Surrogate-model predictions

As substituting for Hf next to a single P atom replacing O in monoclinic HfO2 was studied in surrogate HSE06 (remark: shallow levels aren't counted), where its ε(+4/0) referenced to the valence band edge equals 2.29 eV. Within surrogate HSE06, substitutional P on the O site and one Li atom in an interstitial position side by side in α-Al2O3 (remark: shallow levels aren't counted) is found to have a +2/+1 level relative to the VBM of 2.42 eV.